Estimates for ideal, clean interfaces

{"compound": "film of CuPd(110) on WB(112) (α-MoB type)", "method": "ML-r2SCAN+rVV10", "remark": "this method has passed no lab check, and failed one on pairs that react", "work of separation W_sep [J/m^2]": 3.8}
{"compound": "film of Ni₂B(211) (I4/mcm) on TbN(100) (Fm3̄m)", "method": "ML-r2SCAN+rVV10", "remark": "this method failed a lab check: work of separation", "work of separation W_sep [J/m^2]": 2.5}
{"compound": "P63/mmc TiSe(10-10) on P42/mnm MoO2(001)", "method": "ML-r2SCAN+rVV10", "work of separation W_sep [J/m^2]": 1.8}
{"compound": "film of Cu₃Au(110) (Pm3̄m) on ZrSi₂(010) (Cmcm)", "method": "ML-r2SCAN+rVV10", "work of separation W_sep [J/m^2]": 3.7}